Estimates, from a fitted model

# ML-estimated room-temperature thermal conductivity [W m⁻¹ K⁻¹]; ML-estimated compression modulus [GPa]; ML-estimated characteristic Debye temperature [K]; ML-estimated highest phonon frequency [cm^-1]
Al2 Ni1: 90 122 491 328
Mg₁.₃Fe₁.₇O₄: 10 170 626 672
Ag1 Fe2 P2 [I4/mmm]: 7.7 127 390 455
Ag1 N2 Sb1: 6.3 96 293 738
Bi5 Se8 Tl1: 0.76 42.4 166 172
Ba3 Ge1 O5: 1.6 75 307 751
Ba0.999Ce0.001F2.001: 6.7 57 282 245
Ge1 S6 Zn4: 2.8 56 321 400